A fitted model's guesses for real and hypothetical materials.

1. CsFrTl2Br4 (P2/m): ML-r²SCAN + SOC conduction spin splitting coefficient α 0.000 eV Å
2. YAuCr2 (P4/nmm): ML-r²SCAN+rVV10 permittivity at 633 nm (ε1) 2
3. ZrCoB4 (Immm): ML-DFT-r2SCAN permittivity at 633 nm (ε1) 4
4. Zn3InP (P1): ML-DFT-r2SCAN permittivity at 633 nm (ε2) 31
5. RbY18Au38 (P4/mmm): ML-DFT-r2SCAN daylight through a 10 nm film 36 %
6. Hf2YN2 (C2/m): ML-DFT-r2SCAN daylight through a 10 nm film 36 %
7. SrScAgTeS2 (Cmcm): ML-DFT-HSE06 predicted least direct gap 1.4 eV
8. Bi2TeSBr2 (Pm): ML-r²SCAN+rVV10 shifted to the HSE06 gap birefringence at long wavelengths 0.25
9. Zr2Cu10Si5Rh3 (P63/m): ML-DFT-r2SCAN plasmonic quality −ε1/ε2 at 633 nm 0.0
10. (010) Y3IrGa3 surface (Cmcm): ML-DFT-r2SCAN tensile surface stress averaged over directions 1.0 N/m
11. BaMgS2 (Pnma): ML-DFT-r2SCAN r2SCAN gap without the coupling 2.7 eV
12. GdY7Mo11O44(SO4) (C2221): ML-DFT-r2SCAN largest atomic moment 7 μB
13. Mg4Ag15Sn (P4/mmm): ML-DFT-r2SCAN least unscreened plasma energy over polarisations 6.9 eV
14. Mg4Zn7O11 (R-3m): ML-DFT-r2SCAN isochoric specific heat at 298 K 0.61 J/(g K)
15. glaserite-type K3NaMo2O8 (P-3m1): ML-r²SCAN shifted to the HSE06 gap onset of direct absorption at 1 per μm 6.1 eV
16. Sr7Zr(BO3)6 (R-3): ML-DFT-r2SCAN mean longitudinal polar phonon 51 meV